{"formula": "GeO2", "sg": "P42/n", "case": "(210) surface", "xc": "ML-r²SCAN", "ionisation energy [eV]": 8.07}
{"formula": "Sc4SBr6", "sg": "Pbam, no. 55", "case": "diffusion of interstitial S, path: the easiest", "xc": "ML-r2SCAN+rVV10 on a learned potential's paths", "migration barrier [eV]": 0.92}
{"formula": "amorphous germanium-arsenic-sulfur (10 at.% Ge, 13 at.% As and 77 at.% S)", "xc": "ML-HSE06", "remark": "a learned potential made the glass", "predicted band gap excluding tail states [eV]": 3.03}
{"formula": "CuRh2Te3 (010) surface", "sg": "Pc, no. 7", "xc": "an ML model of the study of adsorption in HSE06 (starting from r2SCAN's structures)", "adsorption energy E_ads of H at the HSE06 level [eV]": -0.20}
{"formula": "Ni(001)/Y2O3(110) interface", "xc": "ML-r2SCAN+rVV10 with HSE06 band edges", "n-SBH [eV]": 2.32}
{"formula": "MnFe7Pb7F32", "sg": "P4/nmm, no. 129", "xc": "ML-HSE06, on the structure from r2SCAN+U", "high-frequency dielectric constant ε_∞": 2.81}
{"formula": "Cu2InAlTe4", "sg": "I-4, no. 82", "case": "substitutional vanadium impurity at the Cu site", "xc": "ML-r2SCAN+rVV10 with HSE06 band edges", "remark": "further charges may be stable", "(+/0) donor level above the valence band [eV]": 1.20}
{"formula": "CuBS2(110) deposited on tetragonal BaTiO3(110)", "xc": "ML-r2SCAN+rVV10", "remark": "this method failed a lab check", "work of separation [J/m^2]": 0.97}
{"formula": "Mg3Al21Cu7HgIr14", "sg": "Cmmm, no. 65", "xc": "ML-r²SCAN", "modulus of rigidity (G) [GPa]": 84}
{"formula": "ScTi4N4 (310) surface", "sg": "I4/m, no. 87", "xc": "ML-RPBE", "energy of adsorption of OH (GGA-RPBE) [eV]": -1.56}
{"formula": "Sr2ScMoO6", "sg": "R-3m, no. 166", "xc": "ML-r2SCAN+U", "effective mass of a hole (m*_h) [m0]": 3.18}
{"formula": "Mo(110)/ScN(001) interface", "xc": "ML-r2SCAN+rVV10 with HSE06 band edges", "n-SBH [eV]": -0.30}
{"formula": "interface of SrxPb1−xTiO3 (x = 0.5) with LaScO3, coherently strained to (001)-oriented PbTiO3", "xc": "an ML model of a dielectric-dependent hybrid with spin–orbit coupling", "remark": "this method failed a lab check", "valence-band edge of the first layer above that of the second layer [eV]": 0.94}
{"formula": "Al7Bi5O18", "sg": "P4/mmm, no. 123", "xc": "ML-r²SCAN", "remark": "without LO-TO splitting", "ω_max(Γ) [cm^-1]": 885}
{"formula": "TaPd3/Si(100) stack, with Ge segregation", "xc": "ML-r²SCAN", "interfacial energy [J/m^2]": 0.27}
{"formula": "HfPTe3 homobilayer", "xc": "ML-r2SCAN+rVV10", "remark": "this method failed a lab check", "work of separation [J/m^2]": 0.315}
{"formula": "a-In27.7W4.2B3.8Mg2.3O62", "xc": "ML-r2SCAN+rVV10", "remark": "a learned potential made the glass", "mass per unit volume [g/cm3]": 6.51}
{"formula": "SrMnS2", "sg": "Cmcm, no. 63", "case": "substitutional Dy impurity at the Sr site (Dy_Sr)", "xc": "an ML model of the study of a defect (r2SCAN+rVV10, against HSE06's band edges, with one trapped carrier's self-interaction removed)", "remark": "further charges may be stable", "defect formation energy at mid-gap under the most favorable growth conditions [eV]": 0.30}
{"formula": "TeCdCl3", "sg": "Pnma, no. 62", "case": "interstitial Cl (Cl_i)", "xc": "ML-DD-RSH-CAM", "remark": "further charges may be stable", "(+/0) donor level above the valence band [eV]": 1.43}
{"formula": "LaSbSe4", "sg": "P21/m, no. 11", "xc": "ML-r²SCAN", "modulus of rigidity (G) [GPa]": 17.7}
{"formula": "Ti (titanium)", "sg": "P63/mmc, no. 194", "case": "phosphorus dissolved at low concentration", "xc": "ML-r²SCAN", "heat of solution ΔH_sol from the pure element [eV]": -1.82}
{"formula": "Cs4Cd2PbGe", "sg": "Amm2, no. 38", "xc": "ML-r²SCAN", "directionally averaged lattice thermal conductivity κ_l at 300 K for a monoisotopic composition (Peierls–Boltzmann equation, r2SCAN) [W m-1 K-1]": 0.36}
{"formula": "Pd2As", "sg": "P-62m", "xc": "ML-r²SCAN", "remark": "without LO-TO splitting", "ω_max(Γ) [cm^-1]": 227}
{"formula": "SrIr2In5 (011) surface", "sg": "Immm, no. 71", "xc": "ML-r²SCAN", "electron work function [eV]": 3.16}